Surrogate-model predictions

Task: estimate the surrogate HSE06 result for the N(C)–S(Si) center in 4H-carborundum in No. 186.
Answer: association energy (energy released on pairing) for (N(C)-S(Si))³⁺ formed from N(C)¹⁺ + S(Si)²⁺ -1.65 eV

Task: estimate the estimated HSE06 result for W on Hf's site next to interstitial Li in monoclinic HfO2 in P21/c.
Answer: association energy (energy released on pairing) for (W(Hf)-Liᵢ)¹⁺ formed from W(Hf)⁰ + Liᵢ¹⁺ 0.15 eV